# Values estimated by a neural network for known or invented materials (not simulated directly)

ML-r2SCAN+rVV10 run on MgCdTeSe (11-20) surface (#160) finished: IP = 5.66 eV
ML-r2SCAN meta-GGA run on Mg4TeSe2S (11-20) surface (#160) finished: IP = 5.60 eV
ML-r2SCAN+rVV10 run on CaGeSe3 (10-2) surface (#14) finished: IP = 5.64 eV
ML-r2SCAN meta-GGA run on K4Na4ZnCd3S8 (Pc), (010) surface finished: IP = 4.22 eV
ML-r2SCAN meta-GGA run on CaTeO3 (P1), (10-2) surface finished: IP = 5.73 eV
ML-r2SCAN meta-GGA run on copper beryllium zinc phosphide (CuBe4Zn3P5) (#44), (013)-oriented surface finished: IP = 4.60 eV
ML-r2SCAN meta-GGA run on lithium thorium selenide (Li4ThSe4) (#12), (13-1)-oriented surface finished: IP = 5.39 eV
ML-r2SCAN meta-GGA run on KClF6 (11-20) surface (#148) finished: IP = 8.47 eV
ML-r2SCAN+rVV10 run on RbSbP2S6 (10-1) surface (#4) finished: IP = 5.84 eV
ML-r2SCAN meta-GGA run on aluminum titanium tantalum oxide (AlTiTaO6) (#102), (110)-oriented surface finished: IP = 7.84 eV
ML-r2SCAN+U run on NiGa4SiO9 (001) surface (#2) finished: IP = 7.29 eV
ML-r2SCAN meta-GGA run on cesium actinium sulfide (CsAcS2) (#194), (0001)-oriented surface finished: IP = 2.42 eV
ML-r2SCAN meta-GGA run on Mg2Cu10Si5S17 (P1), (320) surface finished: IP = 5.08 eV
ML-r2SCAN meta-GGA run on Y2Te2O5(TeO3)2 (30-2) surface (#14) finished: IP = 6.16 eV
ML-r2SCAN meta-GGA run on Cs4Hf5N8 (C2/m), (001) surface finished: IP = 1.34 eV
ML-r2SCAN meta-GGA run on TlInBr2Cl2 (010) surface (#7) finished: IP = 7.36 eV
ML-r2SCAN+rVV10 run on Zr2Cu3BAu2S8 (100) surface (#8) finished: IP = 5.40 eV
ML-r2SCAN meta-GGA run on barium magnesium chromium nitride (BaMg2CrN4) (#31), (010)-oriented surface finished: IP = 3.37 eV
ML-r2SCAN+rVV10 run on Sb4RuI6 (110) surface (#55) finished: IP = 5.47 eV
ML-r2SCAN meta-GGA run on nickel tungsten oxide (Ni6WO12) (#2), (01-1)-oriented surface finished: IP = 6.45 eV
ML-r2SCAN+rVV10 run on Cs2GeAs2 (001) surface (#72) finished: IP = 2.32 eV
ML-r2SCAN+rVV10 run on LiSi2As3 (100) surface (#36) finished: IP = 5.07 eV
ML-r2SCAN meta-GGA run on In3HgBr5 (I4/mcm), (111) surface finished: IP = 5.83 eV
ML-r2SCAN meta-GGA run on Hg2BeS3 (Cmc21), (100) surface finished: IP = 6.10 eV